Neural-network predictions.

Ba₂₁Al₇SbN₂₂(100) (No. 4) was studied in ML-RPBE, where its E_ads of CO (RPBE) equals -1.3 eV.

Within an ML model of the study of adsorption in HSE06 (starting from r²SCAN's structures), Zr₃Ir₂(001) (No. 139) is found to have a HSE06 ΔE_ads(H) of -0.7 eV.